Surrogate-model predictions

rutile GeO2 (space group P42/mnm), Li on Ge's site next to Sb on Ge's site; ML-predicted HSE06 hybrid DFT; association energy (energy released on pairing) for neutral pair from neutral constituents 3.61 eV
wurtzite AlN (space group P6_3mc), Na-on-Al substitution complexed with a native N interstitial; estimated HSE06 hybrid DFT; association energy (energy released on pairing) for Fermi energy at the valence band edge 2.07 eV
monoclinic ordered Hf0.5Zr0.5O2 (space group Pc), Ge-on-Hf substitution complexed with a W-on-Hf substitution, chemically ordered alloy; estimated HSE06 hybrid DFT; association energy (energy released on pairing) for Ge_Hf⁰ + W_Hf²⁺ -> (Ge_Hf–W_Hf)²⁺ 0.47 eV
monoclinic Ga2O3, Re-on-Ga substitution complexed with a Sb-on-Ga substitution; surrogate HSE06 hybrid DFT; association energy (energy released on pairing) for neutral pair from neutral constituents 0.23 eV
Si-I, substitutional Ga dopant complexed with a substitutional Sc dopant; ML-estimated HSE06 hybrid DFT; association energy (energy released on pairing) for neutral pair from neutral constituents 1.21 eV
monoclinic ZrO2 (space group P21/c), In on Zr's site next to interstitial Na; ML-predicted HSE06 hybrid DFT; association energy (energy released on pairing) for In_Zr⁻ + Na_i⁺ -> (In_Zr–Na_i)⁰ 0.47 eV
MgO (space group Fm-3m), Ti on Mg's site next to Zn on Mg's site; ML-predicted HSE06 hybrid DFT; association energy (energy released on pairing) for Ti_Mg⁺ + Zn_Mg⁰ -> (Ti_Mg–Zn_Mg)⁺ 0.15 eV
tetragonal O3SrTi, Li-on-Ti substitution complexed with a S-on-O substitution; ML-estimated HSE06 hybrid DFT; association energy (energy released on pairing) for Li_Ti³⁻ + S_O⁰ -> (Li_Ti–S_O)³⁻ 0.27 eV